## GaO₆TaTi in P3̄1c
ML-r²SCAN results
hole effective mass: 2.09 m_e

## Fr₂I₄Pb in I4/mmm
ML-r2SCAN+rVV10 results
hole effective mass: 0.297 m_e